Compound; Symmetry; Method; Result
Zr2SiPt9O24; Pc; ML-DFT-r2SCAN; mean linear thermal expansion at 300 K 4.0 ppm/K
CTa3Ti2W; Fd-3m; ML-r²SCAN, quasi-harmonic to first order; mean linear thermal expansion at 300 K by r2SCAN 5.5 10⁻⁶/K
HfIr6O18Ti2; Pmn21; ML-r²SCAN, quasi-harmonic to first order; mean linear thermal expansion at 300 K by r2SCAN 4.3 10⁻⁶/K
Li3TaZn2N4; P-3c1; ML-DFT-r2SCAN; mean linear thermal expansion at 300 K 12.7 ppm/K